Rough figures, taken from calculations and perturbed at random

Calculations on the aluminum–fluorine complex (Al_Hf–F_O) in orthorhombic Hf1 O2 (Pca21, No. 29) with approximate HSE06 yield a pairing energy for neutral defects (positive means attraction) of 5.31 eV.